Within ML-r²SCAN+rVV10, Bi5Ca3I5Se8Tl2 (space group C2/m) is found to have a density-of-states mass m_d* for holes of 1.03 m₀.

Within ML-r²SCAN+rVV10, InGaN2(110) [Pmc2_1] [wurtzite (10-10)]/ZnSb2O6(100) [P4_2/mnm] is found to have a closest atomic contact across the interface of 1.90 Å.

Within ML-r2SCAN, AgCaPt4Sb2 (space group R-3m) is found to have an optical dielectric constant (real part, 633 nm) of -3.6.

Within ML-r²SCAN+rVV10, a (010) slab of ordered GeSe0.5Te0.5 (space group Pmc2_1) is found to have a predicted surface bandgap E_g of 0.35 eV.

ordered K1.5Li0.5CeS3 (space group C2/m) was studied in ML-r²SCAN+rVV10 shifted to the HSE06 gap, where its predicted absorption onset relative to the band gap equals 0.117 eV.

C6Ir2MnTe3 (space group R3m) was studied in ML-r2SCAN, where its ε″ (interband, 0.75 eV) equals 9.5.

amorphous 52ZrO2–33HfO2–15SrO (mol%) was studied in ML-r²SCAN+rVV10 (remark: a learned potential made the glass), where its mean nearest-neighbour bond distance equals 2.200 Å.

Within ML-r2SCAN, As8Cs9GaK8Rb4 (space group P-1) is found to have an E_g (r2SCAN, no SOC) of 0.83 eV.

Within ML-r2SCAN, AgAsCdO4 (space group Cmcm) is found to have a transverse contraction ratio of 0.373.

Within ML-r2SCAN, Ga2Pd7Sc (space group I4/mmm) is found to have an ε″ (interband, 1 eV) of 29.1.

Within ML-r²SCAN+rVV10 with HSE06 band edges, H_i in BeCd3Te4 (space group P-43m) (defect formation energy minimized over growth conditions) (remark: further charges may be stable) is found to have a defect formation energy at the valence band maximum (q = -1) of 2.88 eV.

Ag2MgSnTe4 (space group I-42m) was studied in ML-r²SCAN+rVV10, where its ω_max equals 256 cm^-1.

ordered Sr0.625Ca0.375S (space group R-3m) was studied in ML-r²SCAN+rVV10, where its T_D derived from the average phonon frequency equals 338 K.

Within ML-HSE06, Cs3H2I (space group P-3m1) is found to have a predicted fundamental gap including spin–orbit effects of 3.64 eV.

Within ML-r²SCAN+rVV10 and r²SCAN, S2TlY (space group R-3m) is found to have an average ħω_LO of 29.2 meV.

Within ML-r2SCAN, CoIn2Li (space group Cmcm) is found to have a T_MF of 427 K.